Estimated by a model fitted to DFT

compound, functional, remark, result
NiSi2(111)/Ta2Ni(110), surrogate r²SCAN+rVV10, -, interface separation energy 4.5 J/m²
Fe3Al2Si4(001)/CaAgAs(0001), surrogate r²SCAN+rVV10, this method failed a lab check: work of separation, interface separation energy 1.3 J/m²
Cmcm ZrSi2(010) on I4/mmm ZrH2(112), surrogate r²SCAN+rVV10, -, interface separation energy 2.7 J/m²
VNi3(101)/Ti3Ge(110), surrogate r²SCAN+rVV10, -, interface separation energy 4.4 J/m²
Au(111)/RbLaSe2(0001), surrogate r²SCAN+rVV10, this method failed a lab check: work of separation, interface separation energy 0.4 J/m²
ZnSb2O6(100)/NdPdBi(100), surrogate r²SCAN+rVV10, -, interface separation energy 2.2 J/m²
MnSb(10-10)/V3B4(110), surrogate r²SCAN+rVV10, -, interface separation energy 2.6 J/m²
KPrO2(10-14)/GdGaO3(001), surrogate r²SCAN+rVV10, -, interface separation energy 1.1 J/m²
YTaO4(010) with a Zr(0001) overlayer, surrogate r²SCAN+rVV10, this method failed a lab check: a work of adhesion's change between two substrates, work of interfacial separation per unit area 1.7 J/m²
P-421c Pd4S(110) on Pnma PdGe(011), surrogate r²SCAN+rVV10, -, interface separation energy 3.2 J/m²
Mo5Ge3(110)/NaI(100), surrogate r²SCAN+rVV10, this method failed a lab check: work of separation, interface separation energy 0.7 J/m²
Mo3Ge(100)/PtGe(001), surrogate r²SCAN+rVV10, -, interface separation energy 3.3 J/m²